Estimates, from a fitted model

Columns: ML-estimated band gap [electron-volts]; ML-estimated formation enthalpy [eV/atom]
Cd4 Ga5 Na1 Se12: 2.26, -0.77
As2 La1 O8 Sc1: 5.25, -2.64
Se0.92S0.08F4: 5.45, -1.71
Hg7.5As3.84P0.16Cl6: 1.82, -0.48
orthorhombic Ag1 Rb1 Se3 Zr1 (#63): 1.16, -1.22
Mn0.78Zn0.22SeO3: 4.04, -1.43
O5 Rb1 Ti1 V1: 2.46, -2.77
Cr1 Cs1 S2: 1.65, -1.15
Sr2Si0.05Ge0.95N2: 0.97, -0.83
Ti0.01Tl3V0.99S4: 1.74, -0.60
PrSi0.1Ge0.9BO5: 5.56, -2.91
GeS0.3Se0.7: 1.30, -0.30
orthorhombic K1.6Rb0.4O2 (#64): 3.22, -1.29
Rb2TaK0.1Na0.9S4: 3.19, -1.40
F3 Fe1 O3 Sr3: 2.60, -3.28
As15 Fe4 La1 Sn4: 0.17, -0.29
LiTbF5: 7.55, -3.72
AlP0.8Sb0.2: 1.86, -0.66
orthorhombic SrBr2·H2S (#62): 5.10, -1.34
Rb2 S2 Zn1: 3.96, -1.28
Hf1 In3 Si3 Te14: 0.89, -0.37
HfTe0.3S1.7: 1.10, -1.65
CuIn0.85Al0.15Se2: 1.17, -0.56
Ca1 Li4 P2: 2.21, -0.95
orthorhombic Cs0.52Rb0.48SnI3 (#62): 1.60, -1.00
Br3 H4 Hg1 N1: 3.11, -0.51
B1 Bi3 O9 W1: 2.97, -1.84
CaTlAg5SnS6: 1.53, -0.56
Zn0.5Mg0.5Sb: 0.69, -0.24
Li2 Mo1 O6 Se1: 4.09, -1.83
tetragonal Ca6 Cu9 O29 Sr6 Tl5 (#123): 1.32, -1.87
Ba1 Cl5 O5 Pr3 Zn2: 4.64, -2.94